# Surrogate-model predictions (not first-principles results)

[ML-r2SCAN+rVV10] Rb4GeBr6 (R-3c): formation enthalpy = -1.63 eV/atom
[ML-r2SCAN] ZnP3Cl2 (P2), (001) surface: γ_surf = 0.04 J/m2
[ML-r2SCAN+rVV10] monoclinic ZnScInSe4 (C2/c, monoclinic): hole effective mass m_h* = 0.65 m₀
[ML-r2SCAN] orthorhombic La12Ni6Bi (Pnnm, orthorhombic): plasma frequency = 1.62 eV
[ML-r2SCAN+D4] (20-1) monoclinic Ta3Te4Se2 surface (C2/m, monoclinic): work function = 4.87 eV
[ML-r2SCAN] triclinic Ca22Mo3O22 (P-1, triclinic): predicted band gap E_g = 1.03 eV
[ML-r2SCAN+rVV10] Ni (001)/Ta2C (01−12) interface (remark: this method failed a lab check): interfacial work of separation = 4.39 J/m2
[ML-r2SCAN] HoCu2Si8Ru (P21/m): plasma frequency = 3.05 eV
[ML-r2SCAN+rVV10] trigonal Bi2O2(TeO3) (P312, trigonal): hole effective mass m_h* = 1.69 m₀
[ML-r2SCAN with HSE06 band edges] V2Ga5/SiGe (110) (remark: this method failed a lab check): electron barrier height = 0.71 eV
[ML-r2SCAN, quasi-harmonic to first order] Sc2Ga6SnIrO16 (R-3): mean linear thermal expansion coefficient at 300 K from r2SCAN = 7.0 10⁻⁶/K
[ML-HSE06] Li5BO4 (Pm), B on Li's site (remark: further charges may be stable): ε(0/+) − E_v = 4.77 eV
[ML-r2SCAN] (0001) C14 Laves phase GdOs2 surface: hydrogen adsorption energy calculated with the r²SCAN functional = -0.82 eV
[ML-r2SCAN] triclinic Sr9H20C8N36O7 (P-1, triclinic): electron effective mass m* = 5.4 m₀
[ML-r2SCAN+rVV10 with HSE06 band edges] Pd (111) contact to monolayer PtTe2 (remark: this method failed a lab check): electron barrier height = 1.03 eV
[ML-r2SCAN+rVV10 with HSE06 band edges] ScPd3 (100) [Pm-3m]/Bi2OS2 (001) [P4/nmm] stack (remark: this method failed a lab check): electron barrier height = -0.40 eV
[an ML model of the study of a defect (r2SCAN+rVV10, against HSE06's band edges)] rhombohedral As2Te2Se (R-3m, rhombohedral), substitutional C on the As site (remark: further charges may be stable): defect formation energy at mid-gap under the most favorable growth conditions = 2.75 eV
[ML-HSE06] orthorhombic In5As3S3 (Pmm2, orthorhombic): high-frequency relative permittivity = 7.53
[ML-r2SCAN] amorphous Zn0.7Mg0.25Sn0.05O1.05 (remark: a learned potential made the glass): static dielectric constant ε_0 = 11.7
[ML-r2SCAN with hybrid band edges] amorphous Zr0.8Ga0.2O1.63N0.18 on monolayer MoSe2 (remark: a learned potential made the glass; this method failed a lab check): electron injection barrier = 1.37 eV
[ML-r2SCAN] Re5Mo4B2 (Cmmm), (131) surface: work function = 4.64 eV
[ML-HSE06 on a learned potential's paths] orthorhombic RaTi4O9 (Pmmn, orthorhombic), Ra vacancy diffusion, ion charge: 2, path: the easiest: activation energy for migration = 1.50 eV
[ML-r2SCAN] hexagonal zirconium (P6/mmm, hexagonal), dilute Ga solute: heat of solution with respect to the pure elemental solute = -0.85 eV
[ML-r2SCAN] orthorhombic TiSi2O3N2 (Cmcm, orthorhombic), Si and Ti on each other's sites, charge: 0: total energy change on exchanging the positions of two nearby atoms = 2.17 eV
[ML-HSE06] tetragonal ZrIn2SiTe (P4/nmm, tetragonal): predicted band gap E_g = 0.00 eV
[ML-r2SCAN+rVV10] triclinic Cs4Ni21Au15 (P-1, triclinic): formation enthalpy = 0.02 eV/atom
[ML-r2SCAN with HSE06's shift] amorphous Si0.78Nb0.22O2.11 (remark: a learned potential made the glass; this method failed a lab check): predicted Tauc optical gap = 4.97 eV
[ML-r2SCAN] amorphous As30S34Te36 (remark: a learned potential made the glass): static dielectric constant ε_0 = 17.5
[ML-r2SCAN] cubic HfCoBTi (F-43m, cubic): predicted band gap E_g = 0.00 eV
[ML-r2SCAN] cubic MgTaSiGe (Fm-3m, cubic): predicted band gap E_g = 0.00 eV
[ML-r2SCAN+rVV10 with HSE06 band edges] monoclinic MgTcO4F (C2/c, monoclinic), interstitial F (remark: further charges may be stable): ε(0/+) − E_v = 1.69 eV
[ML-HSE06, on the structure from r2SCAN+U] Cr2P2O7 (I41md): high-frequency relative permittivity = 2.93